ML estimates for materials that may not exist

We ran ML-r2SCAN+rVV10 on Ti4LaS8 [R-3m] and found that its ħω_p is 2.35 eV.
When crystalline Mo3TaN4 on amorphous SiO2 is calculated with ML-r2SCAN meta-GGA (remark: a learned potential made the glass), the work of separation W_sep without relaxation is 0.95 J/m2.